Estimates, from a fitted model

# ML-estimated lattice constant a [nm]; ML-estimated enthalpy of formation [eV per atom]; ML-estimated volume modulus [gigapascals]; ML-estimated average atomic volume [Å³/atom]
W2VSn [Pm-3n], 0.5690, 0.04, 224, 15.9
La4OBr6 [P63mc], 0.970, -2.37, 29.9, 31
H13P4Br3N10 [Fm-3m], 0.899, -0.47, 18.3, 12.1
TmPtAl4Ge2 [R-3m], 0.4116, -0.68, 102, 19.0
Hf2CO [P63/mmc], 0.3220, -2.04, 249, 12.1
LaZn3Fe2 [P6/mmm], 0.5742, -0.19, 81, 17.3
Y6FeBi2 [P-62m], 0.838, -0.56, 58, 28
PbBi2Te2Se2 [R-3m], 0.4270, -0.30, 44.1, 31